Output of a DFT surrogate for real and hypothetical materials (not calculations).

orthorhombic MgRh6Zn5 (Cmmm); ML-r²SCAN; rms Fermi velocity 6.78 ×10⁵ m/s
monoclinic CoMn3 (Cm); ML-r²SCAN; rms Fermi velocity 1.85 ×10⁵ m/s